In2CdY3La6S6 (Immm); ML-r2SCAN+rVV10; bulk over shear modulus 1.9
Nb4Ti4Y3GdO24 (C2); ML-r2SCAN; bulk over shear modulus 2.1
GaCaN (P4/nmm); ML-r2SCAN; bulk over shear modulus 1.5
Mn3Ga4Ag3BPd4 (P4/mmm); ML-r2SCAN; bulk over shear modulus 3.5
SrNb2HgBi2O8 (P21/c); ML-r2SCAN; bulk over shear modulus 1.9
YBiO3 (Pnma); ML-r2SCAN; bulk over shear modulus 2.2
PdIrZrSi2 (I-4m2); ML-r2SCAN; bulk over shear modulus 2.4
Hf5NbC5 (C2/m); ML-r2SCAN; bulk over shear modulus 1.4
Al12Fe2Mo6Ir5 (P-3); ML-r2SCAN; bulk over shear modulus 2.0
ordered BeTe0.25S0.75 (R3m); ML-r2SCAN; bulk over shear modulus 1.5
Y6Zn5Bi (Cmmm); ML-r2SCAN; bulk over shear modulus 1.8
Y8Cu (P-62m); ML-r2SCAN; bulk over shear modulus 1.7
BaAs2S4 (Cc); ML-r2SCAN+rVV10; bulk over shear modulus 2.2
MgPd4Al2 (R-3m); ML-r2SCAN; bulk over shear modulus 3.1
GdIr2Ca2 (C2/c); ML-r2SCAN; bulk over shear modulus 2.6
Rh6Co5Ge (P-3m1); ML-r2SCAN; bulk over shear modulus 2.4
Ca2In3Au (Cm); ML-r2SCAN; bulk over shear modulus 2.0
MnGe4Se5 (I4); ML-r2SCAN+rVV10; bulk over shear modulus 1.5
Au3CoV11Mn3 (I422); ML-r2SCAN; bulk over shear modulus 1.8
Zn4AuRh3La2 (P-4m2); ML-r2SCAN; bulk over shear modulus 4.8
Ga2Pt2Mg3Li (P3m1); ML-r2SCAN; bulk over shear modulus 2.0
Al2Ni5Sc (Immm); ML-r2SCAN; bulk over shear modulus 2.3
NiInY4S2 (P2/m); ML-r2SCAN; bulk over shear modulus 1.9
Ca5Bi3F (I4/mcm); ML-r2SCAN+rVV10; bulk over shear modulus 1.5
IrRuCo2Ta2Ge2 (P-4m2); ML-r2SCAN; bulk over shear modulus 4.1
LaSGe2 (P-3m1); ML-r2SCAN; bulk over shear modulus 2.0
Y2ZnIn2Ag2Pd (R-3); ML-r2SCAN; bulk over shear modulus 3.3
IrNi3O6 (R3); ML-r2SCAN+U; bulk over shear modulus 2.3
AuPrSi2 (Cmcm); ML-r2SCAN; bulk over shear modulus 2.0
Ba2V2BiO8 (Cm); ML-r2SCAN; bulk over shear modulus 2.4
Sn4V7Si4 (Immm); ML-r2SCAN; bulk over shear modulus 1.3
Ga2IrAuLa (P4/nmm); ML-r2SCAN; bulk over shear modulus 3.9